Surrogate-model predictions

## ZnO, complex formed by a substitutional Mg impurity at the Zn site and a substitutional Ca impurity at the Zn site (Mg_Zn–Ca_Zn)
ML-predicted DFT-HSE06 results
binding energy (positive if they attract) (between neutral defects): -0.02 eV

## theta-Al₂O₃, complex formed by an Al vacancy and a substitutional Nb impurity at the Al site (V_Al–Nb_Al)
ML-DFT-HSE06 results
binding energy (positive if they attract) (Fermi level at the conduction band's bottom): 0.01 eV

## monoclinic ZrO2 in P21/c, Li on Zr's site next to Ti on Zr's site
surrogate DFT-HSE06 results
binding energy (positive if they attract) (Li_Zr(0) + Ti_Zr(0) → Li_Zr–Ti_Zr(0)): 0.34 eV

## 3C-SiC in F-43m, Se on Si's site next to Si on C's site
ML-predicted DFT-HSE06 results
binding energy (positive if they attract) (between neutral defects): 1.19 eV

## AlN, complex formed by a substitutional Zn impurity at the Al site and a substitutional Cl impurity at the N site (Zn_Al–Cl_N)
ML-predicted DFT-HSE06 results
binding energy (positive if they attract) (Fermi level at mid-gap): 1.75 eV

## zinc-blende GaAs in F-43m, interstitial Fe next to interstitial Na
ML-DFT-HSE06 results
binding energy (positive if they attract) (between neutral defects): 0.13 eV

## rhombohedral perovskite LaAlO₃, complex formed by a substitutional Sb impurity at the Al site and a substitutional Li impurity at the La site (Sb_Al–Li_La)
ML-DFT-HSE06 results
binding energy (positive if they attract) (Fermi level at the valence band's top): 0.17 eV

## anatase TiO₂ in I4₁/amd, complex formed by a substitutional Y impurity at the Ti site and a substitutional Al impurity at the Ti site (Y_Ti–Al_Ti)
estimated DFT-HSE06 results
binding energy (positive if they attract) (between neutral defects): 0.81 eV

## h-BN, complex formed by the Li interstitial and a substitutional K impurity at the B site (Liᵢ–K_B)
ML-predicted DFT-HSE06 results
binding energy (positive if they attract) (K_B(-1) + Li_i(+1) → K_B–Li_i(0)): 2.93 eV

## zinc-blende GaP in F-43m, B on Ga's site next to Zn on Ga's site
surrogate DFT-HSE06 results
binding energy (positive if they attract) (B_Ga(0) + Zn_Ga(-1) → B_Ga–Zn_Ga(-1)): 0.03 eV

## 2H-WSe₂, complex formed by a substitutional Ta impurity at the W site and a substitutional S impurity at the Se site (Ta_W–S_Se)
ML-estimated DFT-HSE06 results
binding energy (positive if they attract) (Fermi level at the valence band's top): 0.02 eV

## quartz (SiO₂) in P3₂21, complex formed by a substitutional Fe impurity at the Si site and a substitutional Al impurity at the Si site (Fe_Si–Al_Si)
ML-predicted DFT-HSE06 results
binding energy (positive if they attract) (Al_Si(0) + Fe_Si(0) → Al_Si–Fe_Si(0)): 1 eV

## Si, complex formed by the Li interstitial and the F interstitial (Liᵢ–Fᵢ)
estimated DFT-HSE06 results
binding energy (positive if they attract) (F_i(-1) + Li_i(+1) → F_i–Li_i(0)): 0.89 eV

## Cu₂O in Pn3̄m, complex formed by a substitutional Cl impurity at the O site and a substitutional C impurity at the O site (Cl_O–C_O)
ML-predicted DFT-HSE06 results
binding energy (positive if they attract) (C_O(-1) + Cl_O(0) → C_O–Cl_O(-1)): 0.7 eV

## bixbyite In₂O₃ in Ia3̄, complex formed by the Li interstitial and a substitutional Zr impurity at the In site (Liᵢ–Zr_In)
ML-estimated DFT-HSE06 results
binding energy (positive if they attract) (Fermi level at mid-gap): -0.35 eV

## GaN, complex formed by the Cl interstitial and a substitutional Zn impurity at the Ga site (Clᵢ–Zn_Ga)
ML-predicted DFT-HSE06 results
binding energy (positive if they attract) (between neutral defects): 3.15 eV